Machine-learning estimates, not calculations

formula	symmetry	case	theory	reaction energy gain for Ag_C(-2) + v_C(0) → Ag_C–v_C(-2) [eV]
4H-SiC	P63mc	substitutional Ag on the C sublattice next to a C vacancy	ML-HSE06	3